monoclinic NiRuNbO6 (space group Cc) | ML-r2SCAN | maximum local spin magnetic moment μ_spin within a sphere 1.58 μ_B
tetragonal RhRu5Pd4 (space group P4/mmm) | ML-r2SCAN | maximum local spin magnetic moment μ_spin within a sphere 0.49 μ_B